# ML estimates for materials that may not exist (not first-principles results)

- orthorhombic Al4CdSb4Se (space group Imm2, #44): ML-HSE06+D3 predicted bandgap 1.73 eV
- hexagonal AlBeS7Y3 (space group P63, #173): ML-DFT-r2SCAN (remark: without LO-TO splitting) highest Γ-point phonon frequency 560 1/cm
- Pb3ZrTi2O9 (space group Pmm2): ML-DFT-HSE06 electronic dielectric constant 5.47
- tetragonal Au2InLa5 (space group I4/mcm, #140): ML-DFT-r2SCAN compression modulus 47.3 GPa
- palladium monotelluride/silicon(111), with segregated Te: ML-DFT-r2SCAN interfacial energy 0.28 J m-2
- amorphous Si67Sr33 oxynitride with 22% N: ML-DFT-r2SCAN (remark: a learned potential made the glass) zero-frequency dielectric constant 8.5
- monoclinic Fe2K4O5Rb2 (space group C2/m, #12), (11-1) surface, from the bulk band edges: ML-DFT-HSE06 ionization potential 2.52 eV
- K3Co2PaO6 (space group C2/m): ML-DFT-HSE06 predicted bandgap 4.09 eV